Neural-network predictions for possibly hypothetical materials (not simulated directly)

With ML-r2SCAN meta-GGA, we obtain for Na10Ca5Nb6Sb4O35 [Pmm2] a r2SCAN band gap without spin-orbit coupling of 2.71 eV.